Estimates for ideal, clean interfaces

[surrogate r2SCAN+rVV10] orthorhombic Zr2Se(010) grown on tetragonal PdHg(110): work of separation per unit area = 2.5 J/m2
[surrogate r2SCAN+rVV10] Pm-3m ScAl3(111) on R-3c InF3(11-20) (remark: this method failed a lab check: work of separation): work of separation per unit area = 1.9 J/m2
[surrogate r2SCAN+rVV10] tetragonal TiAl(001) grown on cubic CdS(100) (remark: this method failed a lab check: work of separation): work of separation per unit area = 3.6 J/m2
[surrogate r2SCAN+rVV10] cubic ThSe(100) grown on rhombohedral B13C2(01-15): work of separation per unit area = 3.8 J/m2
[surrogate r2SCAN+rVV10] cubic Cu3Au(111) grown on monoclinic ZnV2O6(10-1) (remark: this method failed a lab check: work of separation): work of separation per unit area = 0.9 J/m2
[surrogate r2SCAN+rVV10] Pnma NiSi(001) on Pnma Sr2Si(001) (remark: this method failed a lab check: work of separation): work of separation per unit area = 1.9 J/m2
[surrogate r2SCAN+rVV10] cubic Co(100) grown on orthorhombic K2PtS2(001) (remark: this method failed a lab check: work of separation): work of separation per unit area = 0.4 J/m2
[surrogate r2SCAN+rVV10] Pb(111)/scheelite-structured SrMoO4(001) interface (remark: this method failed a lab check: a work of adhesion's change between two substrates): interface separation energy = 0.4 J/m2
[surrogate r2SCAN+rVV10] orthorhombic Cu3Al(100) grown on cubic MgAg(110): work of separation per unit area = 2.5 J/m2
[surrogate r2SCAN+rVV10] hexagonal Er(0001) grown on hexagonal V2GaC(0001): work of separation per unit area = 3.6 J/m2
[surrogate r2SCAN+rVV10] cubic Co2MnAl(110) grown on cubic AgBr(110) (remark: this method failed a lab check: work of separation): work of separation per unit area = 1.6 J/m2
[surrogate r2SCAN+rVV10] cubic CuS2(110) grown on cubic GaAs(110) (remark: this method failed a lab check: work of separation): work of separation per unit area = 0.9 J/m2
[surrogate r2SCAN+rVV10] tetragonal WSi2(101) grown on tetragonal Mo3B2(110): work of separation per unit area = 5.3 J/m2
[surrogate r2SCAN+rVV10] monoclinic Nb2Se3(10-1) grown on cubic BN(110) (remark: this method failed a lab check: work of separation): work of separation per unit area = 0.3 J/m2
[surrogate r2SCAN+rVV10] Fm-3m Au(111) on Fm-3m ZrB12(100): work of separation per unit area = 2.4 J/m2
[surrogate r2SCAN+rVV10] Pm-3m TiRu(111) on P42/mnm MgH2(100) (remark: this method failed a lab check: work of separation): work of separation per unit area = 2.5 J/m2
[surrogate r2SCAN+rVV10] F-43m ThNiSn(110) on Pnma LaGaO3(100): work of separation per unit area = 1.8 J/m2
[surrogate r2SCAN+rVV10] cubic LaTe(100) grown on trigonal NiTe2(0001): work of separation per unit area = 1.3 J/m2
[surrogate r2SCAN+rVV10] tetragonal TiSb2(110) grown on orthorhombic BaGeO3(001) (remark: this method failed a lab check: work of separation): work of separation per unit area = 0.6 J/m2
[surrogate r2SCAN+rVV10] P-3m1 NiTe2(0001) on P63/mcm Ti5Si3(10-10): work of separation per unit area = 2.5 J/m2
[surrogate r2SCAN+rVV10] monoclinic CuAl(11-2) grown on rhombohedral B6As(10-11) (remark: this method failed a lab check: work of separation): work of separation per unit area = 2.2 J/m2
[surrogate r2SCAN+rVV10] hexagonal CdS(10-10) grown on tetragonal AuBr(001): work of separation per unit area = 0.2 J/m2
[surrogate r2SCAN+rVV10] tetragonal Co2B(110) grown on orthorhombic CoGe2(111): work of separation per unit area = 3.9 J/m2
[surrogate r2SCAN+rVV10] Pmmn Ag3Sn(100) on Fm-3m Ag(100): work of separation per unit area = 2 J/m2
[surrogate r2SCAN+rVV10] hexagonal Zr5Si3(10-10) grown on hexagonal Si3N4(10-10) (remark: this method failed a lab check: work of separation): work of separation per unit area = 4.1 J/m2
[surrogate r2SCAN+rVV10] cubic TmMg(110) grown on hexagonal Ho(10-11): work of separation per unit area = 2.1 J/m2
[surrogate r2SCAN+rVV10] Fm-3m Co2FeAl(111) on F-43m GaAs(111)A (remark: this method failed a lab check: work of separation): work of separation per unit area = 3 J/m2
[surrogate r2SCAN+rVV10] cubic PrCd(110) grown on orthorhombic WTe2(001): work of separation per unit area = 1.1 J/m2
[surrogate r2SCAN+rVV10] orthorhombic Co2Si(101) grown on orthorhombic Rh2O3(010) (remark: this method failed a lab check: work of separation): work of separation per unit area = 3.4 J/m2
[surrogate r2SCAN+rVV10] Cd(0001)/baryte-structured BaSO4(100) interface (remark: this method failed a lab check: a work of adhesion's change between two substrates): interface separation energy = 0.4 J/m2
[surrogate r2SCAN+rVV10] Pbcn FeAl3Si2(110) on P-3m1 CaMg2N2(0001) (remark: this method failed a lab check: work of separation): work of separation per unit area = 1.3 J/m2
[surrogate r2SCAN+rVV10] orthorhombic La2TiO5(001) grown on rhombohedral NaInSe2(01-12): work of separation per unit area = 0.6 J/m2